Calculated results with some random noise added

gallium monoarsenide, defect pair of substitutional Mg on the Ga site and substitutional O on the As site (MgGa–OAs) / approximate hybrid DFT (HSE06) (remark: the host may rearrange around O_As(-1)) / association energy (positive = bound) for Mg_Ga⁻ + O_As⁻ -> (Mg_Ga–O_As)²⁻: 0.98 eV
germanium, defect pair of a substitutional In dopant and a F interstitial defect (In_Ge–F_i) / approximate hybrid DFT (HSE06) / association energy (positive = bound) for neutral pair from neutral constituents: 0.81 eV